compound; theory; remark; low-frequency dielectric constant
amorphous Ge0.04P0.09Se0.87; ML-r2SCAN; a learned potential made the glass; 8.9
amorphous Si62Ba15Al13Fe10 oxide; ML-r2SCAN; a learned potential made the glass; 6.63
amorphous Al0.27Te0.49Se0.24; ML-r2SCAN; a learned potential made the glass; 15.2
amorphous Mo85Si15 oxide; ML-r2SCAN; a learned potential made the glass; 11.2
amorphous lithium-arsenic-tellurium-selenium (11 at.% Li, 20 at.% As, 6 at.% Te and 63 at.% Se); ML-r2SCAN; a learned potential made the glass; 12.7
amorphous bismuth magnesium oxynitride (Mg/(Bi+Mg) = 0.11, N/(N+O) = 0.05); ML-r2SCAN; a learned potential made the glass; 23.9
amorphous In0.77Sn0.17Zn0.06Ox; ML-r2SCAN; a learned potential made the glass; 15.9
amorphous In0.75Zn0.13Sn0.12O1.5; ML-r2SCAN; a learned potential made the glass; 15.8